- CaTiO3 [No. 167]: ML-r²SCAN r2SCAN band gap before spin-orbit correction 2.73 eV
- Ta2Fe4Co13Mo2Pt3 [P-6m2]: ML-r²SCAN Debye temperature θD 384 K
- CsK2CeF6 [R3]: ML-r2SCAN+U shifted to the HSE06 gap lowest photon energy with direct absorption coefficient α_dir ≥ 10 μm⁻¹ 8.16 eV
- TiTa2Mo6 [No. 162]: ML-r²SCAN absorptance averaged over the solar spectrum in the opaque limit 33.6 %